1. Mg (0001)/TiO2-terminated cubic perovskite-type SrTiO3 (001): ML-r²SCAN+rVV10 (remark: this method failed a lab check) work of separation 1.3 J m⁻²
2. Pt (001)/tugarinovite-type MoO2 (100): ML-r²SCAN+rVV10 (remark: this method failed a lab check) work of separation 1.9 J m⁻²
3. Ca (111)/scheelite-type LiYF4 (112): ML-r²SCAN+rVV10 (remark: this method failed a lab check) work of separation 0.6 J m⁻²
4. CuPd(110) on CoSi(110) (FeSi structure): ML-r²SCAN+rVV10 (remark: this method failed a lab check) work of separation 3.4 J m⁻²
5. Sr (111)/fluorite-type CdF2 (111): ML-r²SCAN+rVV10 (remark: this method failed a lab check) work of separation 2.0 J m⁻²
6. Mo (110)/rock salt-type HfN (110): ML-r²SCAN+rVV10 (remark: this method failed a lab check) work of separation 4.1 J m⁻²
7. Ag (001)/monazite-type LaPO4 (010): ML-r²SCAN+rVV10 (remark: this method failed a lab check) work of separation 0.5 J m⁻²
8. Sn(100) on Al-ended V2AlC(0001) (211 MAX structure): ML-r²SCAN+rVV10 (remark: this method failed a lab check) work of separation 1.6 J m⁻²
9. Cd (0001)/fluorite-type ThO2 (111): ML-r²SCAN+rVV10 (remark: this method failed a lab check) work of separation 0.6 J m⁻²
10. Ga (010)/rock salt-type NaF (001): ML-r²SCAN+rVV10 (remark: this method failed a lab check) work of separation 0.2 J m⁻²
11. Pb (001)/O-terminated delafossite-type PtCoO2 (01−11): ML-r²SCAN+rVV10 (remark: this method failed a lab check) work of separation 1.5 J m⁻²
12. Nb (110)/MnP-type PdSi (011): ML-r²SCAN+rVV10 (remark: this method failed a lab check) work of separation 3.7 J m⁻²